Estimates, from a fitted model

The ML-estimated band gap of Cu0.42Bi2Te2.1S0.9 at room temperature is 0.66 eV.